These calculated values have been blurred a little, so none is exact

monoclinic HfO2, Si_Hf-Y_Hf complex / approximate HSE06 (remark: some electrons of Si_Hf–Y_Hf(-2) may be the host's own) / transition level for -1/-2 relative to the VBM 4.86 eV
HfZrO4 (space group Pc), Y on Zr's site next to Y on Zr's site, an ordered alloy / approximate HSE06 / binding energy with pair and constituents neutral 0.83 eV